ML-optB86b-vdW gives BAsO3 (R-3) an estimated bandgap energy of 4.10 eV.

ML-r2SCAN gives TaNiPd2 (Cmcm) a rigidity modulus of 87 GPa.

ML-HSE06 gives BaCu2ZrS4 (I222) an estimated bandgap energy of 1.95 eV.

ML-r2SCAN gives SrPdIn (Pnma) an estimated bandgap energy of 0.00 eV.

ML-r2SCAN gives LiErHg2 (Fm-3m) a K0 of 61 GPa.

ML-r2SCAN+rVV10 predicts that amorphous Ga18Te50Se32 (remark: a learned potential made the glass) has an E_form of -0.18 eV per atom.

ML-PBEsol gives the (101) surface plane of ScAlB3 (Cmcm) a specific surface energy of 2.28 J m-2.

ML-r2SCAN gives LiCrHfTe4 (P2/m) a me* of 0.59 m_0.

ML-r2SCAN predicts that the (112) surface plane of AcBi2O4Br (P4/mmm) has a specific surface energy of 0.57 J m-2.

ML-HSE06 predicts that amorphous Ge–Sb–Te–S (7 at.% Ge, 11 at.% Sb, 68 at.% Te and 14 at.% S) (remark: a learned potential made the glass) has an estimated electronic gap not counting tail states of 1.29 eV.

ML-r2SCAN+U gives CaNi3O6 (P21/c) a K0 of 137 GPa.

ML-r2SCAN predicts that BiScCO5 (C2/c) has a me* of 1.19 m_0.